Estimated by a model fitted to DFT

When a film of I4/mcm TlInSe2(100) on Pnma YF3(101) is calculated with estimated r2SCAN+rVV10, the ideal work of separation is 0.4 J m-2.

We ran estimated r2SCAN+rVV10 on a film of P63/mmc Nb2AlC(0001) on Pm-3m YbPd(111) and found that its ideal work of separation is 3.6 J m-2.

We ran estimated r2SCAN+rVV10 on the interface between Cd(0001) and MgO(001) (remark: this method failed a lab check: a work of adhesion's change between two substrates) and found that its ideal work of separation is 0.4 J m-2.

When a film of P4/nmm TmOI(001) on Pnma Ba3GeO(010) is calculated with estimated r2SCAN+rVV10, the ideal work of separation is 0.8 J m-2.

When a film of P63/mmc Ti3SiC2(0001) on Fm-3m NbN(100) is calculated with estimated r2SCAN+rVV10, the ideal work of separation is 3.5 J m-2.

When P4/mmm CuAu(001) on I4/mmm Pt2Si(112) is calculated with estimated r2SCAN+rVV10, the ideal work of separation is 3.3 J m-2.

When a film of Fm-3m ZrO2(110) on Pna21 CdP2(100) is calculated with estimated r2SCAN+rVV10, the ideal work of separation is 0.9 J m-2.

When a film of Imm2 Cu2SnTe3(101) on P-3m1 Nd2O3(0001) is calculated with estimated r2SCAN+rVV10 (remark: this method failed a lab check: work of separation), the ideal work of separation is 0.6 J m-2.

We ran estimated r2SCAN+rVV10 on a film of C2/c MgGeO3(110) on P42/mnm GeO2(100) and found that its ideal work of separation is 1 J m-2.

We ran estimated r2SCAN+rVV10 on a film of R-3c Cr2O3(01-12) on P42/mmc PtS(112) and found that its ideal work of separation is 1.1 J m-2.

When a film of R-3m SrZrN2(10-14) on R-3c AlF3(11-20) is calculated with estimated r2SCAN+rVV10, the ideal work of separation is 0.7 J m-2.

We ran estimated r2SCAN+rVV10 on a film of I4mm BaSrTi2O6(100) [perovskite (110)] on R-3m NaLuS2(10-14) and found that its ideal work of separation is 0.8 J m-2.